formula  functional  remark  static dielectric constant
amorphous Ti57Hf34Al9 oxide  ML-DFT (r2SCAN)  a learned potential made the glass  23.2
amorphous Zr0.94La0.06O1.97  ML-DFT (r2SCAN)  a learned potential made the glass  24.4
amorphous La59Zr41 oxynitride with 28% N  ML-DFT (r2SCAN)  a learned potential made the glass  26.8
amorphous Sn0.4Zn0.33Ga0.27O1.535  ML-DFT (r2SCAN)  a learned potential made the glass  13.8
amorphous W51Ti27Y22 oxide  ML-DFT (r2SCAN)  a learned potential made the glass  14.4
amorphous Hf0.06Se0.94  ML-DFT (r2SCAN)  a learned potential made the glass  9.2
amorphous Ca64Sn36 oxide  ML-DFT (r2SCAN)  a learned potential made the glass  13.8
amorphous Al0.95Si0.05O1.525  ML-DFT (r2SCAN)  a learned potential made the glass  8.3
amorphous Hf0.48Zr0.44Si0.08O2  ML-DFT (r2SCAN)  a learned potential made the glass  19.7
amorphous In0.42Sn0.36Zn0.22O1.57  ML-DFT (r2SCAN)  a learned potential made the glass  15.4
amorphous Al0.4Ge0.36K0.24O1.44  ML-DFT (r2SCAN)  a learned potential made the glass  7.13
amorphous Ga0.31Ge0.37Se0.32  ML-DFT (r2SCAN)  a learned potential made the glass  17.0